# A fitted model's guesses for possibly hypothetical materials

We ran ML-r²SCAN on BaSrLaMnSiHF4 in R3m and found that its ω_max is 1168 cm-1.
When Pr4SbS2Bi in P2/m is calculated with ML-r2SCAN+rVV10, the ω_max is 248 cm-1.
When Y2Bi4C3F6 in P21 is calculated with ML-r2SCAN+rVV10, the ω_max is 1021 cm-1.
When La2MgPtO6 in P21/c is calculated with ML-r²SCAN, the ω_max is 678 cm-1.